Machine-learning estimates, not calculations

* InGaZnO4 (space group P2/m), nearest-neighbor pair of Zn at an In site and Sc substituting for In, an ordered alloy: ML-estimated HSE06 E_B (neutral) 0.09 eV
* α-Al2O3, Mn_Al substitutional defect with one Zn atom in place of a host Al atom as its nearest neighbour: estimated HSE06 binding energy (positive if they attract) (between neutral defects) 1.85 eV
* 4H-SiC, Ge_Si substitution paired with a H_i interstitial: ML-HSE06 complex binding energy for total charge -1 -0.02 eV
* monoclinic HfO2, complex of Be at a Hf site and a missing O atom: ML-estimated HSE06 binding energy (positive if they attract) (Be_Hf(0) + v_O(+2) → Be_Hf–v_O(+2)) 1.67 eV
* β-Ga2O3, single K atom replacing Ga adjacent to Zr substituting for Ga: surrogate HSE06 complex binding energy with E_F at the host's own trapped hole's level -0.22 eV
* tetragonal SrTiO3 (space group I4/mcm), single Al atom replacing Sr immediately neighbouring substitutional Ga on the O site: estimated HSE06 binding energy with pair and constituents neutral 1.85 eV
* diamond-cubic Ge, Te on Ge's site next to interstitial K: surrogate HSE06 binding energy for all-neutral constituents 0.07 eV
* wurtzite GaN, Hf_Ga-Hf_Ga pair: ML-predicted HSE06 binding energy (attraction positive) for Hf_Ga(+1) + Hf_Ga(+1) + e⁻ → Hf_Ga–Hf_Ga(+1) -0.17 eV
* zinc-blende SiGe (space group F-43m), nearest-neighbor pair of a F atom at an interstitial site and O on the Si site, an ordered alloy: estimated HSE06 binding energy (positive if they attract) (Fermi level at the conduction band's bottom) 0.98 eV
* rutile TiO2 (space group P42/mnm), Al on Ti's site next to Sc on Ti's site: ML-HSE06 pair binding energy for a Fermi level at the host's own trapped hole's level 0.53 eV
* monoclinic ZrO2 (space group P21/c), F_i-N_i complex: ML-HSE06 binding energy, neutral complex from neutral partners 2.16 eV
* zinc-blende GaP, Se on P's site next to interstitial Cl: ML-predicted HSE06 complex binding energy, Se_P(+1) + Cl_i(+1) → Se_P–Cl_i(+2) -0.33 eV
* zinc-blende InP, B on In's site next to Cl on P's site: ML-HSE06 binding energy (positive if they attract) (B_In(0) + Cl_P(0) → B_In–Cl_P(0)) 0.52 eV
* HfZrO4 (space group Pc), Se-on-O substitution as a nearest neighbour of B substituting for Zr, an ordered alloy: ML-HSE06 binding energy (positive if they attract) (Fermi level at mid-gap) 1.8 eV
* wurtzite AlN, complex of substitutional Ge on the Al site and interstitial vanadium: surrogate HSE06 binding energy (positive if they attract) (Ge_Al(-1) + vanadium_i(-1) → Ge_Al–vanadium_i(-2)) 1.25 eV
* 2H-WSe2, Fe on W's site next to interstitial Li: ML-predicted HSE06 binding energy in the neutral charge state 0.25 eV
* silicon, interstitial Cu atom and Pt at a site normally held by Si side by side: estimated HSE06 binding energy with the Fermi level at the conduction band's bottom 1.05 eV
* rutile SnO2, complex of substitutional Mg on the Sn sublattice and interstitial N: ML-predicted HSE06 binding energy associated with Mg_Sn(-2) + N_i(+2) → Mg_Sn–N_i(0) 2.88 eV
* β-Si3N4 (space group P63/m), complex of substitutional Sr on the Si sublattice and a Zr_Si substitution: ML-estimated HSE06 binding energy with the Fermi level at the conduction band's bottom -1.64 eV
* hexagonal BN, Cl at a site normally held by N and the N vacancy on neighbouring sites: estimated HSE06 association energy for Cl_N(+1) + v_N(0) → Cl_N–v_N(+1) 2.55 eV
* alpha-quartz SiO2 (space group P3221), Li interstitial next to substitutional P on the O site: surrogate HSE06 binding energy for P_O(+2) + Li_i(+1) → P_O–Li_i(+3) -1.04 eV
* cubic calcium fluoride, missing calcium atom next to a vanadium interstitial: ML-estimated HSE06 hybrid DFT pair binding energy (positive = bound) for (V_Ca–vanadiumᵢ)′ from V_Ca′′ + vanadiumᵢ• 1.92 eV
* diamond, complex of the Se-on-C substitution and Sn occupying one C site at nearest-neighbour separation: ML-HSE06 binding energy evaluated at the valence band's top -1.62 eV